Surrogate-model predictions

[ML-r2SCAN+rVV10] tetragonal TaO2(100) on top of orthorhombic Zr2Se(010): W_sep = 2 J/m²
[ML-r2SCAN+rVV10] Pnma Cr3C2(001) on Cmcm BaZnOS(010) (remark: this method failed a lab check: work of separation): W_sep = 1.35 J/m²